Machine-learning estimates for possibly hypothetical materials

When amorphous Si74N14K12 oxide is calculated with ML-r2SCAN with HSE06's shift (remark: a learned potential made the glass; this method failed a lab check), the predicted band gap energy by the Tauc method is 6.1 eV. When the (01-15) surface of Zn15RuO14 (R-3m) is calculated with ML-r2SCAN meta-GGA, the E_surf is 1.0 J m-2. We ran an ML model of a dielectric-dependent hybrid + SOC on AgTaO3/BaSn0.5Zr0.5O3 (substrate: La0.5Y0.5Al0.25Lu0.75O3(001)) (remark: this method failed a lab check) and found that its conduction-band edge of BaZr0.5Sn0.5O3 above that of AgTaO3 is 2.5 eV. When Ba5Li2Ca5N8 (P42nm) is calculated with ML-r2SCAN+rVV10, the bulk modulus B_0 is 55 GPa.